All values below are estimates from a machine-learned model of what the named method would give, not calculations or measurements. Some random noise has been added.

The table lists the estimated HSE06 association energy (energy released on pairing, with all species neutral) for a complex of one Zn atom in place of a host Si atom and P occupying one C site at nearest-neighbour separation in SiC (P63mc) as 3.59 eV.
For the N_i defect in the interfacial region of Cu (fcc)/Si(110) (remark: an idealized interface), the interfacial dopant segregation energy at the estimated r2SCAN level of theory is about -1.4 eV.
For an overlayer of Ga(010) on TiSi(001) (FeB structure) with an amount of C equivalent to 1.44 ML at the buried interface (remark: not checked against measurements), the estimated r2SCAN work of separation (relaxed, with the impurity staying on whichever surface gives the lower energy) is 1.3 J/m2.
For a system consisting of the 1NN complex of the Zr_i defect with the Mg-on-Si substitution in SiGe, ordered as zinc blende (the real alloy is random), the estimated HSE06 pair binding strength (energy by which the neutral pair lies below its separate neutral constituents) is 2.1 eV.
The estimated r2SCAN number for the best-site segregation energy of a substitutional Zn atom at the plane of contact between HfNi2Si2 and Si(111) (remark: an idealized interface) is about -1.0 eV.
In estimated r2SCAN+rVV10, the film-substrate work of separation (including relaxation, with the impurity remaining on the surface where it is more stable) associated with Cu(111)/anti-CdI2-type Nb2C(01-11) with H at 0.58 monolayer coverage between film and substrate (remark: this method has passed no lab check, and failed one on pairs that react) is 2.4 J/m².
For a film of Au(111) on corundum-type Ga2O3(11-20) with N at 13.0 atoms per nm² at the interface (remark: this method failed a lab check: a work of adhesion's change between two substrates), the estimated r2SCAN+rVV10 relaxed work of adhesion is 0.3 J/m2.
Property: segregation energy per atom (most stable interface position minus a position inside the semiconductor); system: the C interstitial at the interface between TaPd2 (relaxed from COD 1523675) and Ge(110) (remark: an idealized interface); estimated r2SCAN value: -1.9 eV.
As for an extra H atom between lattice sites in the first coordination shell of Re on the Si sublattice in SiGe, ordered as zinc blende (the real alloy is random) (remark: all defects neutral), the pair binding energy with estimated HSE06 comes out at 2.3 eV.
System: an overlayer of Sn(100) on TaN(001) (rock salt structure) with Cl at an areal density of 8.3 nm^-2 at the buried interface (remark: this method has passed no lab check, and failed one on pairs that react); functional: estimated r2SCAN+rVV10; work of separation after relaxation: 0.4 J/m².
In the case of substitutional Zn at the buried interface of Au2Ga-covered Si(001) (remark: an idealized interface), the segregation energy (best interface site versus semiconductor bulk, negative values favour pile-up) from estimated r2SCAN is about -1.30 eV.
In this work, the interface segregation energy (lowest-energy interface site minus semiconductor bulk site) for Ge at a site normally held by Si at the boundary between Si(001) and a film of NiGa (remark: an idealized interface) at the estimated r2SCAN level is about -0.1 eV.
For Pd(111) in contact with tetragonal zirconia-type ZrO2(101) across an interface containing a sheet density of 1.1e15 F atoms per cm² (remark: not checked against measurements), estimated r2SCAN gives the film-substrate work of separation (including relaxation, with the impurity remaining on the surface where it is more stable) as about 1.4 J/m2.
In estimated r2SCAN+rVV10, the relaxed work of adhesion associated with the Re(0001)/baddeleyite-type ZrO2(-111) stack with a sheet density of 5.3e14 B atoms per cm² between the layers (remark: this method failed a lab check: a work of adhesion's change between two substrates) is about 1.65 J/m2.
The value we adopt for the estimated r2SCAN best-site segregation energy (interface minus semiconductor interior) of an extra Au atom between lattice sites at the Pd/Si(110) interface (remark: an idealized interface) is -3.5 eV.
If you need the pairing energy (isolated neutral defects minus neutral pair, positive if bound) for the defect formed when the P monovacancy captures the Ta_i defect in GaP (F-43m), estimated HSE06 gives 2.9 eV.
